Compound	Symmetry	System	Functional	Result
trigonal ordered InI₀.₅Br₀.₅O₃	P3, #143	-	ML-r2SCAN	mean linear CTE at 300 K 10.8 ppm/°C
ScRhO2	P2/c	(11-1) surface	ML-r2SCAN	surface energy γ 1.08 J/m²
(101)-oriented monoclinic Sr₃Bi₃Ir₂Rh surface	C2/m, #12	-	ML-r2SCAN+rVV10	surface energy γ 0.82 J/m²
monoclinic LiTl₃S₆	C2/m, #12	-	ML-HSE06	estimated band gap 1.14 eV